Estimated by a model fitted to DFT

monoclinic HfO2, interstitial F atom with a single Se atom replacing O as its nearest neighbour
functional: surrogate HSE06
binding energy (attraction positive) for Se_O(+4) + F_i(+1) → Se_O–F_i(+5): 2.52 eV

3C-SiC (F-43m), nearest-neighbor pair of interstitial iron and a B_C substitution
functional: ML-estimated HSE06
neutral complex dissociation energy: 2.41 eV